Surrogate-model predictions

| crystal | method | remark | work of separation [J/m²] |
|---|---|---|---|
| orthorhombic Mo2C(101)/cubic ThO2(111) stack | ML-predicted r2SCAN+rVV10 | this method failed a lab check: work of separation | 1.78 |
| film of Sb(0001) on olivine-structured BeAl2O4(101) | ML-predicted r2SCAN+rVV10 | this method failed a lab check: a work of adhesion's change between two substrates | 0.39 |
| P63/mmc V2AlC(0001) on Pnma Ni2Si(101) | ML-predicted r2SCAN+rVV10 | - | 4.91 |
| Fd-3m HfW2(111) on P21/m HfSe3(001) | ML-predicted r2SCAN+rVV10 | this method failed a lab check: work of separation | 3.34 |
| orthorhombic ScGe2(001)/SnSe(100) [Pnma] stack | ML-predicted r2SCAN+rVV10 | this method failed a lab check: work of separation | 0.66 |
| cubic HoTe(100)/tetragonal CaHI(001) stack | ML-predicted r2SCAN+rVV10 | this method failed a lab check: work of separation | 0.24 |
| film of Pb(001) on Al2O3(01−12) (corundum type) | ML-predicted r2SCAN+rVV10 | this method failed a lab check: a work of adhesion's change between two substrates | 0.45 |
| cubic HgPo(110)/monoclinic Cu2GeS3(010) stack | ML-predicted r2SCAN+rVV10 | this method failed a lab check: work of separation | 0.73 |
| RuAl(110) on YSi(010) (CrB structure) | ML-predicted r2SCAN+rVV10 | this method has passed no lab check, and failed one on pairs that react | 2.84 |
| tetragonal BaNb7O9(001)/cubic Au(100) stack | ML-predicted r2SCAN+rVV10 | - | 1.49 |
| trigonal Pr2O2S(01-11)/hexagonal AlN(10-10) stack | ML-predicted r2SCAN+rVV10 | - | 1.41 |
| hexagonal Os(0001)/orthorhombic Nb2C(100) stack | ML-predicted r2SCAN+rVV10 | - | 4.08 |
| cubic Ag(100)/cubic NdSe(100) stack | ML-predicted r2SCAN+rVV10 | - | 1.34 |
| Fm-3m NbN(100) on F-43m BeS(100) | ML-predicted r2SCAN+rVV10 | this method failed a lab check: work of separation | 1.54 |
| cubic TbTe(100)/cubic TiW(110) [bcc (110)] stack | ML-predicted r2SCAN+rVV10 | - | 2 |
| film of Ba(110) on wurtzite-structured ZnO(11−20) | ML-predicted r2SCAN+rVV10 | this method failed a lab check: a work of adhesion's change between two substrates | 1.51 |
| cubic Pd(100)/cubic PdAs2(100) stack | ML-predicted r2SCAN+rVV10 | - | 3.14 |
| P213 PdGa(111) on Cccm SrGa2Te4(010) | ML-predicted r2SCAN+rVV10 | this method failed a lab check: work of separation | 1.11 |
| film of Hf(0001) on anti-rutile-structured Ti2N(101) | ML-predicted r2SCAN+rVV10 | this method has passed no lab check, and failed one on pairs that react | 3.8 |
| cubic ZnSe2(100)/hexagonal SrCuAs(10-10) stack | ML-predicted r2SCAN+rVV10 | - | 0.82 |
| Pm-3n Nb3Ge(100) on R-3c NdAlO3(11-20) | ML-predicted r2SCAN+rVV10 | this method failed a lab check: work of separation | 2.16 |
| trigonal PtTe2(0001)/cubic Na2Te(110) stack | ML-predicted r2SCAN+rVV10 | this method failed a lab check: work of separation | 0.33 |
| orthorhombic SrSn(010)/orthorhombic Nb2C(100) stack | ML-predicted r2SCAN+rVV10 | - | 2.07 |
| cubic LaRu2(100)/hexagonal Lu(10-10) stack | ML-predicted r2SCAN+rVV10 | - | 3.53 |